Learned estimates of DFT results for materials that may not exist

ML-r2SCAN meta-GGA predicts that Ba3Zn2Ga (P4/mmm) has an elastic shear modulus of 16.3 GPa. ML-DFT (PBEsol) gives the (310) facet of RhGa (Pm-3m, #221) a γ_surf of 1.68 J/m². ML-HSE06 hybrid DFT gives CsTlZn2Cl8 (R-3) an ε_∞ of 3.05. ML-r2SCAN+rVV10 predicts that the (100) facet of Fr2LiLuI6 (Fm-3m, #225) has a γ_surf of 0.22 J/m². ML-HSE06 hybrid DFT predicts that Ba2MnTiS6 (R-3m) has an estimated VBM–CBM gap of 0.33 eV. ML-r2SCAN+U predicts that the (110) facet of FrZnNiF6 (Imma, #74) has an IP of 7.32 eV. ML-HSE06 hybrid DFT gives Ba6TeSe3S2 (C2/m) an ε_∞ of 4.72. ML-r2SCAN with HSE06 band edges predicts that Pt3Sn on O-terminated diamond(111) (remark: this method failed a lab check) has a Schottky barrier Φ_n of 3.68 eV. ML-r2SCAN+rVV10 gives glassy tantalum boron niobium oxide (Ta0.66B0.23Nb0.11O2.27) (remark: a learned potential made the glass) a Young's modulus (Y) of 79 GPa. ML-HSE06+SOC predicts that the interface of GaAs with In0.3125Al0.3125Ga0.375As, pseudomorphic on InP(001) (remark: this method failed a lab check) has a valence-band edge of GaAs above that of In0.3125Al0.3125Ga0.375As of 0.28 eV. ML-HSE06+SOC gives the interface of InxAl1−xAs (x = 0.5) with CdS1−xSex (x = 0.375), pseudomorphic on InP(001) (remark: this method failed a lab check) a conduction-band edge of CdS0.625Se0.375 above that of In0.5Al0.5As of -0.58 eV. ML-r2SCAN meta-GGA predicts that Mn in Ni at 500 K has a grain boundary segregation free energy of -0.22 eV. ML-RPBE predicts that the (10-14) facet of ZrTaC2 (R-3m, #166) has an E_ads of OH (RPBE) of -0.35 eV. ML-HSE06 hybrid DFT predicts that H7C10S3O9F5 (P21/c, #14) has an estimated VBM–CBM gap of 4.98 eV. ML-r2SCAN meta-GGA predicts that Ba2LuTaO6 (I4/m) has an ε_s of 34.9. ML-DD-RSH-CAM gives Se on N's site in SrCN2 (R-3m) (remark: further charges may be stable) an acceptor ionization energy (0/-) of 3.90 eV. ML-r2SCAN meta-GGA gives the dilute limit of Al doping in elemental rhodium an enthalpy of dissolution of the solute from its elemental form of -2.01 eV. ML-HSE06 hybrid DFT gives an interstitial H atom in AgLiHgSiSe4 (Cmcm, #63) (remark: further charges may be stable) a transition level ε(+/0) measured from the VBM of 1.43 eV. ML-r2SCAN on a learned potential's paths gives Mg interstitial migration in YMg (Pm-3m, #221) (path: the easiest) a barrier height for migration of 0.20 eV. ML-HSE06 hybrid DFT gives Pd7AlTa2P2 (I4/mmm, #139) an estimated VBM–CBM gap of 0.00 eV. ML-r2SCAN with HSE06 band edges gives a P dopant on a Ge site in In2GeS4 (Pnma, #62) (remark: further charges may be stable) a transition level ε(+/0) measured from the VBM of 1.20 eV. ML-r2SCAN meta-GGA predicts that K2Pd(CO3)2 (C2/m) has a mean κ_lat at 300 K with no phonon–isotope scattering (r2SCAN phonon BTE) of 1.70 W/(m K). ML-r2SCAN meta-GGA gives Nb2PtIn (P4mm, #99) an incompressibility of 167 GPa. ML-r2SCAN meta-GGA gives the (010) facet of V6Mo5Fe (Immm, #71) a work function of 4.62 eV. ML-r2SCAN and r2SCAN+rVV10 predicts that Cs2PSe5 (P-1) has an ε_s of 7.1. ML-r2SCAN meta-GGA gives the (010) facet of Sc4Sb3 (C2/m, #12) a γ_surf of 0.89 J/m². ML-r2SCAN meta-GGA predicts that Yb3Nb2SnO5F7 (R-3m, #166) has an incompressibility of 116 GPa. ML-r2SCAN meta-GGA gives the (0001) facet of Lu4V9Ni2 (P-3m1, #164) a work function of 2.99 eV. ML-r2SCAN meta-GGA predicts that NbVO5 (P4/nmm, #129) has an ε_∞ of 4.94. ML-HSE06+SOC gives In0.8125Ga0.1875As0.9375Sb0.0625/In0.1875Ga0.8125Sb on GaSb(001) (remark: this method failed a lab check) a valence-band edge of In0.8125Ga0.1875As0.9375Sb0.0625 above that of In0.1875Ga0.8125Sb of -0.52 eV. ML-r2SCAN+rVV10 gives glassy SiTiON (33.8 at.% Si, 4.6 at.% Ti, 30.8 at.% O and 30.8 at.% N) (remark: a learned potential made the glass) a density of 2.87 g/cc. an ML model of a dielectric-dependent hybrid+SOC gives β-Al0.25In0.5Ga1.25O3/β-Al1.25In0.5Ga0.25O3 on β-Al0.5Ga1.5O3(001) (remark: this method failed a lab check) a valence-band edge of β-Al0.25In0.5Ga1.25O3 above that of β-Al1.25In0.5Ga0.25O3 of 0.31 eV.